ML-r²SCAN+U predicts that HfV2O6 [P42/mnm] has a largest site-resolved magnetic moment of 0.87 μB.